Estimates, from a fitted model

Columns: ML-estimated band gap [electron volts]; ML-estimated Debye temperature [kelvin]; ML-estimated formation enthalpy [eV/atom]
CaMnCuS3, 1.61, 304, -1.25
Sn0.8Si3.2As3, 1.02, 318, -0.12
Al0.19Sn0.81O2, 4.15, 573, -2.17
AuH3TeS3F6, 2.28, 171, -1.07
R-3m Sb1.92Bi0.08Te3, 0.23, 164, -0.13
Ce0.95Pr0.05Br3, 3.75, 170, -2.29
Mg2.99Ag0.01Sb2, 0.84, 228, -0.48
MgSr2SO6, 6.14, 543, -2.77
Sn0.97In0.03Sb2Te4, 0.36, 167, -0.21
SbIO, 2.27, 157, -0.93
S0.1Se0.9, 1.96, 153, 0.01
Cs3Dy2Cl9, 6.60, 166, -2.57
orthorhombic BaSiCuO4 (Ama2), 2.86, 371, -2.63
Sc3SiAg3Se8, 1.42, 223, -1.09
Ba0.9Ca0.1CrO4, 2.62, 275, -2.49
CuTa0.95Nb0.05O3, 2.14, 350, -2.30
NaScSi, 0.72, 412, -0.49
K2CuBr4, 1.70, 140, -1.39
Hg2GeTe4, 0.57, 145, -0.16
CaZn1.7Cd0.3P2, 1.72, 382, -0.79
K2Li2GeO4, 5.32, 413, -2.14
Tl4Sb2O11, 2.12, 317, -1.14
K2Mo2SeO6, 2.32, 222, -1.96
NaFeP4N6O3, 3.07, 580, -1.14